W3Al–a-HfO2 interface
functional: ML-r²SCAN
remark: a learned potential made the glass; this method failed a lab check
EWF: 3.71 eV

Ti3Re–a-ZrO2 interface
functional: ML-r²SCAN
remark: a learned potential made the glass; this method failed a lab check
EWF: 3.74 eV

MgPt–a-ZrO2 interface
functional: ML-r²SCAN
remark: a learned potential made the glass; this method failed a lab check
EWF: 3.88 eV

Ru3Nb–a-ZrO2 interface, interfacial oxygen 2 nm⁻²
functional: ML-r²SCAN
remark: a learned potential made the glass; this method failed a lab check
EWF: 4.34 eV

Ni3Pt–a-Al2O3 interface
functional: ML-r²SCAN
remark: a learned potential made the glass; this method failed a lab check
EWF: 4.69 eV

crystalline Hf3TaN4–a-Al2O3 interface, interfacial oxygen 4.5 nm⁻²
functional: ML-r²SCAN
remark: a learned potential made the glass; this method failed a lab check
EWF: 4.22 eV

RuTa on amorphous SiO2
functional: ML-r²SCAN
remark: a learned potential made the glass; this method failed a lab check
EWF: 4.14 eV

largely disordered Ni3Zr–a-HfSiO4 interface
functional: ML-r²SCAN
remark: a learned potential made the glass; this method failed a lab check
EWF: 4.09 eV

NbHf–a-Al2O3 interface
functional: ML-r²SCAN
remark: a learned potential made the glass; this method failed a lab check
EWF: 3.73 eV

largely disordered Mg–a-SiO2 interface
functional: ML-r²SCAN
remark: a learned potential made the glass; this method failed a lab check
EWF: 3.26 eV

AgAl–a-HfSiO4 interface
functional: ML-r²SCAN
remark: a learned potential made the glass; this method failed a lab check
EWF: 3.97 eV

crystalline Ni3CaC4 on amorphous HfO2 with 2 O/nm² between them
functional: ML-r²SCAN
remark: a learned potential made the glass; this method failed a lab check
EWF: 3.94 eV

TlZr–a-SiO2 interface
functional: ML-r²SCAN
remark: a learned potential made the glass; this method failed a lab check
EWF: 3.96 eV

Mg3Al–a-Al2O3 interface, interfacial oxygen 2 nm⁻²
functional: ML-r²SCAN
remark: a learned potential made the glass; this method failed a lab check
EWF: 3.34 eV

CdTi–a-HfO2 interface
functional: ML-r²SCAN
remark: a learned potential made the glass; this method failed a lab check
EWF: 3.56 eV

W3Ti–a-HfO2 interface, interfacial oxygen 7 nm⁻²
functional: ML-r²SCAN
remark: a learned potential made the glass; this method failed a lab check
EWF: 4.08 eV